Estimates for ideal, clean interfaces

hexagonal WC(11-20) grown on orthorhombic NiSi(011) / ML-r2SCAN+rVV10 / work of separation W_sep: 4.35 J m-2
Ca(001) on NiGe(011) (MnP structure) / ML-r2SCAN+rVV10 (remark: this method has passed no lab check, and failed one on pairs that react) / work of separation W_sep: 2.26 J m-2
tetragonal Sn(100) grown on monoclinic Ti8Se3(20-1) / ML-r2SCAN+rVV10 / work of separation W_sep: 3.16 J m-2
cubic Fe3O4(100) grown on cubic ScAs(100) / ML-r2SCAN+rVV10 / work of separation W_sep: 1.51 J m-2
CrB-type NiB(110) grown on cubic SrPd2(100) / ML-r2SCAN+rVV10 / work of separation W_sep: 2.79 J m-2
Pnma Cr3C(010) on P-31m PbSb2O6(11-20) / ML-r2SCAN+rVV10 (remark: this method failed a lab check: work of separation) / work of separation W_sep: 4.15 J m-2
trigonal Ta2C(10-10) grown on hexagonal Ho(10-10) / ML-r2SCAN+rVV10 / work of separation W_sep: 4.57 J m-2
tetragonal Ta5Si3(101) grown on fcc Al(111) / ML-r2SCAN+rVV10 / work of separation W_sep: 3.15 J m-2
AuCu3-type TmIn3(100) grown on rhombohedral FeBO3(10-14) / ML-r2SCAN+rVV10 (remark: this method failed a lab check: work of separation) / work of separation W_sep: 1.74 J m-2
Rh(001)/4H-type SiC(11−20) / ML-r2SCAN+rVV10 (remark: this method failed its lab check) / work of separation W_sep: 4.3 J m-2
cubic RuAl(111) grown on orthorhombic Ru2Si(100) / ML-r2SCAN+rVV10 / work of separation W_sep: 6.2 J m-2
Pn-3m Cu2O(110) on F-43m AlSb(110) / ML-r2SCAN+rVV10 / work of separation W_sep: 1.59 J m-2
Zn(0001)/Y2SiO5(001) / ML-r2SCAN+rVV10 (remark: this method failed a lab check: a work of adhesion's change between two substrates) / work of separation W_sep: 0.83 J m-2
Fm-3m PrN(100) on F-43m GaP(100) / ML-r2SCAN+rVV10 / work of separation W_sep: 1.68 J m-2
orthorhombic MoO3(100) grown on tetragonal Cu2ZnGeS4(001) / ML-r2SCAN+rVV10 / work of separation W_sep: 0.59 J m-2
V(110)/OsB2(110) / ML-r2SCAN+rVV10 (remark: this method has passed no lab check, and failed one on pairs that react) / work of separation W_sep: 5.41 J m-2
monoclinic NiPS3(001) grown on trigonal HfS2(0001) / ML-r2SCAN+rVV10 / work of separation W_sep: 0.28 J m-2
cubic InP(110) grown on orthorhombic Sr2Nb2O7(010) / ML-r2SCAN+rVV10 / work of separation W_sep: 0.82 J m-2
TiN(001) on KTaO3(110) (cubic perovskite structure) / ML-r2SCAN+rVV10 (remark: this method failed a lab check: a work of adhesion's change between two substrates) / work of separation W_sep: 1.1 J m-2
CsCl-type SmRh(110) grown on delafossite PtCoO2(0001) / ML-r2SCAN+rVV10 / work of separation W_sep: 5.12 J m-2
Fm-3m PrH2(111) on I41/a CaWO4(101) / ML-r2SCAN+rVV10 (remark: this method failed a lab check: work of separation) / work of separation W_sep: 0.74 J m-2
Fd-3m Lu2Sn2O7(110) on R-3m RbHoO2(10-14) / ML-r2SCAN+rVV10 / work of separation W_sep: 1.22 J m-2
cubic CoSi(110) grown on cubic ZnSe2(110) / ML-r2SCAN+rVV10 (remark: this method failed a lab check: work of separation) / work of separation W_sep: 1.28 J m-2
bcc Na(100) grown on AlB2-type YSi2(10-11) / ML-r2SCAN+rVV10 / work of separation W_sep: 0.8 J m-2